Estimated by a model fitted to DFT

Calculations on Au on C's site next to S on C's site in C (Fd-3m) with ML-predicted DFT-HSE06 yield a binding energy (positive if they attract) (Au_C(-1) + S_C(+1) → Au_C–S_C(0)) of 4.7 eV.

Calculations on a Zn–As defect pair (Zn$_{Al}$–As$_{N}$) in aluminum nitride with estimated DFT-HSE06 yield a binding energy (positive if they attract) (between neutral defects) of 1.63 eV.

With ML-estimated DFT-HSE06, we obtain for a Si–C defect pair (Si$_{La}$–C$_{O}$) in A-type lanthanum oxide a binding energy (positive if they attract) (C_O(+6) + Si_La(+1) → C_O–Si_La(+7)) of 0.93 eV.

Calculations on a Mg–Fe defect pair (Mg$_{Al}$–Fe$_{Al}$) in alpha-alumina (R$\bar{3}$c, no. 167) with ML-predicted DFT-HSE06 yield a binding energy (positive if they attract) (Fe_Al(+1) + Mg_Al(0) → Fe_Al–Mg_Al(+1)) of 0.85 eV.

Calculations on F on S's site next to Te on S's site in 2H-WS2 (P63/mmc) with ML-estimated DFT-HSE06 yield a binding energy (positive if they attract) (Fermi level at mid-gap) of 0.29 eV.

Calculations on a Zr–C defect pair (Zr$_{Y}$–C$_{O}$) in cubic yttrium oxide with ML-estimated DFT-HSE06 yield a binding energy (positive if they attract) (between neutral defects) of 2.79 eV.

With ML-predicted DFT-HSE06, we obtain for Re on In's site next to Se on O's site in bixbyite In2O3 (Ia-3) a binding energy (positive if they attract) (Re_In(+4) + Se_O(0) → Re_In–Se_O(+4)) of 0.1 eV.

With estimated DFT-HSE06, we obtain for N on P's site next to a vacancy of P in zinc-blende InP (F-43m) a binding energy (positive if they attract) (N_P(0) + v_P(+1) → N_P–v_P(+1)) of 0.14 eV.

With ML-DFT-HSE06, we obtain for an O–Li defect pair (O$_{i}$–Li$_{Ga}$) in gallium arsenide a binding energy (positive if they attract) (Li_Ga(0) + O_i(0) → Li_Ga–O_i(0)) of 0.86 eV.

With ML-estimated DFT-HSE06, we obtain for a C–Sr defect pair (C$_{i}$–Sr$_{Si}$) in β-silicon nitride a binding energy (positive if they attract) (Sr_Si(-1) + C_i(+1) → Sr_Si–C_i(0)) of 2.71 eV.

With estimated DFT-HSE06, we obtain for a Ni–Ga defect pair (Ni$_{Ge}$–Ga$_{O}$) in rutile germanium dioxide (P4$_2$/mnm, no. 136) a binding energy (positive if they attract) (between neutral defects) of 3.88 eV.

With ML-estimated DFT-HSE06, we obtain for a Cl–Pt defect pair (Cl$_{i}$–Pt$_{Si}$) in silicon a binding energy (positive if they attract) (Pt_Si(-1) + Cl_i(0) → Pt_Si–Cl_i(-1)) of 1.37 eV.